ML estimates for known or invented materials (not simulated directly).

| compound | symmetry | theory | energy of zero-point lattice vibrations [meV per atom] |
|---|---|---|---|
| AgScSnSe4 | Imma | ML-r²SCAN | 25.3 |
| FeO2 | P21/c | ML-r²SCAN+U | 71.5 |
| CaNd2O4 | Cmcm | ML-r²SCAN | 49.6 |
| Hg10Rb3K2O10 | C2/m, #12 | ML-r²SCAN | 34.7 |
| RaBaS2 | C2/c, #15 | ML-r²SCAN | 23.2 |
| manganese disulfide | P2_1/c, #14 | ML-r²SCAN | 46.8 |
| LiBe(CO3)(OH) | Pmn2_1, #31 | ML-r²SCAN | 141 |
| InCd2AgS4 | I-42m, #121 | ML-r²SCAN+rVV10 | 32.4 |
| Rh2MnS4 | Fd-3m, #227 | ML-r²SCAN | 46.2 |
| WSc3N5 | P2_1/m, #11 | ML-r²SCAN | 73.4 |
| RbInO2 | Pbca | ML-r²SCAN | 45.5 |
| CoTiSbO6 | P42nm | ML-r²SCAN+U | 73.5 |